Estimates, from a fitted model

For each compound: ML-estimated melting point [K]; ML-estimated heat of formation [eV/atom]; ML-estimated total thermal conductivity [W/(m K)]
Cu5Gd3 1106 -0.19 19.6
GaP2Cl9 286 -0.97 1.00
BiYb 1545 -0.92 7.0
Al2Ba4KAs5 1541 -1.11 0.85
Ca2Er3F13 1311 -4.35 2.71
Hf5Sb3 2153 -0.68 4.14
CuSiC2O4 865 -1.43 4.07
InLuS4 1325 -1.24 1.34
Na2LiSb 1011 -0.59 2.25
Al2FeS4 (Fd-3m) 1573 -1.14 2.48
TaPO4 1430 -2.78 3.85
AsTe3Tl3 573 -0.22 0.374
HgEu4Cs2Br12 871 -2.08 0.57
InAgSb2S6 864 -0.36 0.78
VSbS 1370 -0.67 3.18
NdAsI3Br3 646 -1.03 0.451
SmCs3I6 949 -1.75 0.438
Pb2V13Tl2Se18 1444 -0.81 1.44
BeCoSiO4 1729 -2.62 5.3
Hg3Be26Mg2Sr3 1527 -0.03 21.4
FeB3 1890 -0.21 19.6
Hf2CsCl9 852 -2.20 0.79
Yb0.53Cr1.47O3 2311 -2.75 5.7
EuGe4TeHSe4 850 -0.53 0.76
Hf0.9Mn0.1Cr2 1930 -0.08 6.0
Mo2Tb2S9 1394 -1.20 2.09
WMnF6 897 -2.71 2.55
Hg3CeRb3Br3Cl6 726 -1.69 0.419
B4Ir 1890 -0.18 30.2
GdK3Br6 949 -2.10 0.84
In9Be8Gd26 1341 -0.37 3.79
YGe2 1400 -0.66 14.3